ML-HSE06 + SOC gives the junction between InP and In0.75Al0.25As0.5P0.5, (001) orientation, at the in-plane lattice constant of InAs (remark: this method failed a lab check) a conduction band offset (In0.75Al0.25As0.5P0.5 relative to InP) of 0.08 eV.
ML-HSE06 + SOC gives GaSb/In0.125Al0.0625Ga0.8125Sb on GaAs(001) (remark: this method failed a lab check) a conduction band offset (In0.125Al0.0625Ga0.8125Sb relative to GaSb) of -0.09 eV.
ML-HSE06 + SOC predicts that Cd0.5Mg0.5Te/CdS0.1875Se0.3125Te0.5 on CdTe(001) (remark: this method failed a lab check) has a conduction band offset (CdS0.1875Se0.3125Te0.5 relative to Cd0.5Mg0.5Te) of -0.88 eV.
ML-HSE06 + SOC predicts that GaAs/In0.3125Ga0.6875As0.9375P0.0625 on GaAs(001) (remark: this method failed a lab check) has a conduction band offset (In0.3125Ga0.6875As0.9375P0.0625 relative to GaAs) of -0.26 eV.
ML-HSE06 + SOC predicts that In0.1875Ga0.8125P/Al0.5Ga0.5As on InP(001) (remark: this method failed a lab check) has a conduction band offset (Al0.5Ga0.5As relative to In0.1875Ga0.8125P) of 0.22 eV.
ML-HSE06 + SOC predicts that the junction between Al0.5625In0.4375As and Ge, (110) orientation, at the in-plane lattice constant of InAs (remark: this method failed a lab check) has a conduction band offset (Ge relative to In0.4375Al0.5625As) of -0.61 eV.
ML-HSE06 + SOC predicts that the junction between Ge0.03125Si0.96875 and Ge, (110) orientation, at the in-plane lattice constant of Si0.96Ge0.04 (remark: this method failed a lab check) has a conduction band offset (Ge relative to Si0.96875Ge0.03125) of 0.16 eV.
ML-HSE06 + SOC gives the junction between Ga0.25In0.75As and InP0.5625As0.4375, (001) orientation, at the in-plane lattice constant of InP (remark: this method failed a lab check) a conduction band offset (InAs0.4375P0.5625 relative to In0.75Ga0.25As) of 0.22 eV.
ML-HSE06 + SOC predicts that the junction between Ge0.40625Si0.59375 and Ge0.8125Si0.1875, (001) orientation, at the in-plane lattice constant of Si0.65625Ge0.34375 (remark: this method failed a lab check) has a conduction band offset (Si0.1875Ge0.8125 relative to Si0.59375Ge0.40625) of 0.19 eV.
ML-HSE06 + SOC gives In0.125Al0.25Ga0.625N/Mg0.0625Cd0.0625Zn0.875O on ZnO(0001) (remark: this method failed a lab check) a conduction band offset (Mg0.0625Cd0.0625Zn0.875O relative to In0.125Al0.25Ga0.625N) of -0.36 eV.
ML-HSE06 + SOC gives In0.0625Al0.8125Ga0.125As0.9375Sb0.0625/In0.8125Al0.1875P on GaAs(001) (remark: this method failed a lab check) a conduction band offset (In0.8125Al0.1875P relative to In0.0625Al0.8125Ga0.125As0.9375Sb0.0625) of -0.10 eV.
ML-HSE06 + SOC predicts that the junction between CdTe0.125S0.875 and Hg0.3125Mg0.6875S0.625Te0.375, (001) orientation, at the in-plane lattice constant of InP (remark: this method failed a lab check) has a conduction band offset (Hg0.3125Mg0.6875S0.625Te0.375 relative to CdS0.875Te0.125) of 0.33 eV.
ML-HSE06 + SOC predicts that the junction between GaN and Zn0.8125Mg0.1875O, (0001) orientation, at the in-plane lattice constant of GaN (remark: this method failed a lab check) has a conduction band offset (Mg0.1875Zn0.8125O relative to GaN) of -0.13 eV.
ML-HSE06 + SOC predicts that the junction between ZnTe0.125S0.875 and Cd0.5625Zn0.4375S, (001) orientation, at the in-plane lattice constant of ZnSe (remark: this method failed a lab check) has a conduction band offset (Zn0.4375Cd0.5625S relative to ZnS0.875Te0.125) of -0.58 eV.
ML-HSE06 + SOC gives the junction between Cd0.4375Mg0.5625S0.8125Te0.1875 and CdS, (110) orientation, at the in-plane lattice constant of InP (remark: this method failed a lab check) a conduction band offset (CdS relative to Cd0.4375Mg0.5625S0.8125Te0.1875) of -0.61 eV.
ML-HSE06 + SOC gives the junction between GaSb0.625As0.375 and GaSb0.6875As0.3125, (001) orientation, at the in-plane lattice constant of In0.875Ga0.125As (remark: this method failed a lab check) a conduction band offset (GaAs0.3125Sb0.6875 relative to GaAs0.375Sb0.625) of 0.04 eV.